Approximate values from a learned model for real and hypothetical materials (not first-principles results):

Formula & Space group & System & Functional & Remark & Result \\
\hline
Sc₅Al₂C₃ & No. 166 & - & ML-r2SCAN & without LO-TO splitting & highest-frequency Γ mode without LO–TO splitting 567 cm^-1 \\
La4Si3GeO14 & Pmn21 & - & ML-HSE06 & - & static k value 13.8 \\
P4/mmm Sr2Nb5O9(001) on P63/mmc MoS2(0001) & - & - & ML-r2SCAN+rVV10 & this method failed a lab check & separation work 0.97 J/m² \\
BaMg₂N₂ & No. 62 & - & ML-HSE06 & - & ε∞ 5.71 \\
(321) Nb₆NiCr surface & No. 200 & - & ML-r2SCAN & - & workfunction 3.80 eV \\
KBa₂SnS₄F & No. 140 & at 300 K & ML-r2SCAN+rVV10 & - & kL (no isotope scattering) 1.31 W m⁻¹ K⁻¹ \\
a-SiO₂/(P,Sc)Ox/a-HfO₂ (interlayer with P:Sc = 50:50 and 10.9×10¹⁴ cations cm⁻²) & - & - & ML-r2SCAN & a learned potential made the glass; this method failed a lab check; the HfO2 is largely crystalline & Vth shift -0.279 V \\
amorphous SiO₂/HfO₂ with a mixed-oxide dipole layer (75% Na, 25% Mg) & - & - & ML-r2SCAN & a learned potential made the glass; this method failed a lab check; the HfO2 is largely crystalline & Vth shift -1.325 V \\
(311̄) Tb₄Mg₂Ti₃Cr₃Ge₂As surface & No. 8 & - & ML-r2SCAN+rVV10 & - & E_surf 1.51 J/m² \\
(112̄0) Cd₂FeNbO₆ surface & No. 146 & from the bulk band edges & ML-HSE06 & - & ionization potential (IP) 7.61 eV \\
Ba₂NdBiO₆ & No. 12 & at 300 K & ML-r2SCAN+U & - & kL (no isotope scattering) 1.45 W m⁻¹ K⁻¹ \\
CdGeP2 & I-42d & Li on Cd's site, in the growth that favours it most & ML-r2SCAN with HSE06 band edges & further charges may be stable & midgap formation energy 0.26 eV \\
ordered K₀.₅Li₀.₅Mn₅Te₂O₄ & No. 156 & - & ML-PBEsol & - & modulus of elasticity in shear 14.5 GPa \\
GaAs₁₋ₓSbₓ (x = 0.125)/InₓGa₁₋ₓAs (x = 0.3125) heterojunction, (110) orientation, at the in-plane lattice constant of InP & - & - & ML-HSE06 + spin-orbit coupling & this method failed a lab check & valence-band edge of the first layer above that of the second layer 0.17 eV \\
CdZrN2 & R-3m & interstitial Cd, in the growth that favours it most & ML-r2SCAN with HSE06 band edges & further charges may be stable & midgap formation energy 4.18 eV \\
Y2Sc4Te9 & I41/acd & - & ML-HSE06 & - & predicted band gap 0.92 eV \\